Surrogate-model predictions

| crystal | theory | remark | work of separation (WoS) [J m-2] |
|---|---|---|---|
| P6222 TaGe2(0001) on P63/mmc Zr3Al3C5(0001) | estimated r2SCAN+rVV10 | - | 2.65 |
| Cu(110) grown on Li$_{2}$Se(110) | estimated r2SCAN+rVV10 | this method failed a lab check: work of separation | 1.16 |
| CoB(001) grown on InBi(001) | estimated r2SCAN+rVV10 | - | 1.35 |
| Pm-3m NdZn(100) on Fddd TiGe2(010) | estimated r2SCAN+rVV10 | - | 2.56 |